Surrogate-model predictions (not simulated directly).

According to ML-DFT-r2SCAN, Er<sub>4</sub>Rh<sub>7</sub>Sb<sub>6</sub> (space group Im-3m) has a resistivity ρ at 300 K of 84 μΩ-cm. According to ML-DFT-PBEsol, NaBa<sub>3</sub>BiO<sub>6</sub> (space group R-3c) has a bulk modulus B<sub>0</sub> of 79 GPa. According to ML-r2SCAN+rVV10 with HSE06 band edges, a holmium dopant on a calcium site in Ca<sub>2</sub>MgAs<sub>2</sub> (space group Cmc2<sub>1</sub>) (remark: further charges may be stable; 4f levels left out) has a (+1/0) defect level above the top of the valence band of 1.88 eV. At the ML-SCAN level, ZnSiAs<sub>2</sub> (space group I-42d) shows a predicted electronic band gap of 1.39 eV. According to ML-DFT-r2SCAN, the (10-1) surface of Zn4TiN4 (space group P-1) (from the bulk band edges) has an ionization potential of 4.58 eV. According to ML-DFT-r2SCAN, YIn<sub>3</sub>/InAlAs<sub>2</sub>(001) has an interface energy of 0.14 J/m². According to ML-r2SCAN+rVV10, Sr2PdSb (space group P21/m) has a free-carrier plasma frequency of 2.12 eV. According to ML-r2SCAN+rVV10 with HSE06 band edges, monolayer PtSe2 on HfSiS (remark: this method failed a lab check) has an n-SBH of 0.76 eV. According to ML-r2SCAN+rVV10, the Ia-3 La<sub>2</sub>O<sub>3</sub>(110)/I4/mmm Sr<sub>2</sub>TiO<sub>4</sub>(110) interface (remark: this method failed a lab check) has a work of interfacial separation of 1.25 J/m². At the ML-DFT-r2SCAN level, BaMgAu<sub>2</sub>Cu<sub>2</sub>(01-12) surface (space group P-3m1) shows an E<sub>vac</sub> − E<sub>F</sub> of 3.20 eV. At the ML-r2SCAN+rVV10 level, MoFeP(10-10) surface (space group P-62m) shows a surface energy σ of 2.72 J/m². At the ML-r2SCAN+rVV10 with HSE06 band edges level, a sulfur-on-cadmium antisite in MgCd<sub>3</sub>S<sub>4</sub> (space group I-42m) (remark: further charges may be stable) shows a (0/-1) defect level above the top of the valence band of 1.89 eV.